Values estimated by a neural network for materials that may not exist (not simulated directly):

GaSSc3 (space group R3m, #160), (01-12) face
functional: ML-RPBE
adsorption energy of CO by RPBE: -2.45 eV

Ni7Be3 (space group P63mc), neutral Be vacancy, Be-rich
functional: ML-DFT (r2SCAN)
formation energy: 2.05 eV

amorphous Hf–Al–O–N (26.2 at.% Hf, 10.7 at.% Al, 52.4 at.% O and 10.7 at.% N)
functional: ML-DFT (r2SCAN)
remark: a learned potential made the glass
static dielectric constant: 18.0

amorphous Ge38Se45Te17
functional: ML-DFT (r2SCAN)
remark: a learned potential made the glass
static dielectric constant: 14.2

interface of KTa0.75Nb0.25O3 with YLuO3 (substrate: SrZr0.5Hf0.5O3(001))
functional: an ML model of a dielectric-dependent hybrid + spin-orbit coupling
remark: this method failed a lab check
hole barrier from the first layer into the second: -0.07 eV

Ca15Ni8O32 (space group R-3m, #166)
functional: ML-hybrid DFT (HSE06)
estimated band gap: 2.14 eV

CoNbSe3Tl (space group P21/m, #11)
functional: ML-hybrid DFT (HSE06)
estimated band gap: 0.53 eV

Ta7Tl2C6 (space group P-3m1)
functional: ML-DFT (r2SCAN)
formation energy: -0.52 eV/atom